Formula & Space group & Case & Method & Result \\
\hline
Pd7IrAg2Zn2 & Pmm2 & (001) surface & ML-RPBE & RPBE ΔE_ads(*O) 1.70 eV \\
GeO₂ & Pa3̄, no. 205 & (111) face & ML-r²SCAN & adsorption energy of CH₃ calculated with the r²SCAN functional 0.70 eV \\
Zr3NbC2P2 & R-3m & (01-18) surface & ML-r²SCAN & sulfur adsorption energy calculated with the r²SCAN functional -1.73 eV \\
cubic double perovskite MoZnSr₂O₆ & - & (111) face & an ML model of the study of adsorption in HSE06 (starting from r2SCAN's structures) & OH adsorption energy (HSE06) 1.08 eV \\
Au-Zr compound Au₂Zr & P6₃/mmc, no. 194 & (0001) face & ML-RPBE & RPBE Ead(CO) -0.56 eV \\
Cu₁₁Co₃Ta₂Li₃O₂₄ & R3̄c, no. 167 & (101̄4) face & an ML model of the study of adsorption in HSE06+D4 (starting from r2SCAN's structures) & adsorption energy of hydrogen from HSE06 with the D4 dispersion correction -2.49 eV \\
Al₄Hf₂BaB₂O₁₄ & C2/m, no. 12 & (201̄) face & ML-BEEF-vdW, on RPBE's structures & S adsorption energy (BEEF-vdW) 0.88 eV \\
calcium rhodium iridium boride Ca₂Rh₃Ir₂B₄ & Fmmm, no. 69 & (001) face & ML-r²SCAN & nitrogen adsorption energy calculated with the r²SCAN functional -1.10 eV \\
CdTiB₂O₆ & R3̄, no. 148 & (101̄1) face & an ML model of the study of adsorption in HSE06+D4 (starting from r2SCAN's structures) & adsorption energy of hydrogen from HSE06 with the D4 dispersion correction 0.02 eV \\
Mg8Pd7Bi & P4/mmm & (001) surface & ML-RPBE & RPBE Ead(OH) 0.14 eV \\
Y2Cr3S12 & P-1 & (010) surface & an ML model of the study of adsorption in HSE06+D4 (starting from r2SCAN+rVV10's structures) & adsorption energy of carbon from HSE06 with the D4 dispersion correction 3.76 eV \\
cobalt gallium tantalum sulfide CoGaTaS₅ & P2₁/m, no. 11 & (101) face & ML-r²SCAN & nitrogen adsorption energy calculated with the r²SCAN functional 1.44 eV \\